crystal, space group, functional, modulus of rigidity (G) [GPa]
Ta3Mo13, Pnna, ML-r²SCAN, 121
Sr4Sn2SbAsO13, C2, ML-r²SCAN, 84
La2GePdAl4, No. 123, ML-r²SCAN, 51
CaUC2, R-3m, ML-r²SCAN, 58
Sr2RhGa6, P-3m1, ML-r²SCAN, 30.8
TlScGeS4, P21, ML-r²SCAN+rVV10, 17.5
In2SiCl6, No. 225, ML-r²SCAN+rVV10, 9.9
La6Ta4O19, P-31m, ML-r²SCAN, 70